Machine-learning estimates, not calculations

[surrogate r2SCAN+rVV10] YZn (111) (Pm-3m) deposited on SrTl (111) (Pm-3m): ideal work of separation = 1.76 J/m2
[surrogate r2SCAN+rVV10] Im-3m Fe(110) on Fd-3m YRh2(100): ideal work of separation = 3.57 J/m2
[surrogate r2SCAN+rVV10] CoAl (110) (Pm-3m) deposited on PbTi3O7 (001) (P2_1/m) (remark: this method failed a lab check: work of separation): ideal work of separation = 1.42 J/m2
[surrogate r2SCAN+rVV10] Pm-3m TbMg(100) on I4/mcm Ta2B(211): ideal work of separation = 3.21 J/m2
[surrogate r2SCAN+rVV10] Ir (111) coating on MoSi2 (001) (molybdenum disilicide structure) (remark: this method has passed no lab check, and failed one on pairs that react): ideal work of separation = 4.83 J/m2
[surrogate r2SCAN+rVV10] V3Ge (110) (Pm-3n) deposited on AgInO2 (01-12) (R-3m) (remark: this method failed a lab check: work of separation): ideal work of separation = 3.5 J/m2
[surrogate r2SCAN+rVV10] Co (0001) coating on Sr-terminated SrZrO3 (101) (orthorhombic perovskite structure) (remark: this method failed a lab check: a work of adhesion's change between two substrates): ideal work of separation = 1.38 J/m2
[surrogate r2SCAN+rVV10] BiOF (001) (P4/nmm) deposited on BiVO4 (010) (C2/c): ideal work of separation = 0.66 J/m2